Within ML-DFT-r2SCAN, the (105) SrCaPd8Pt4 surface (Pmm2) is found to have a WF of 4.35 eV.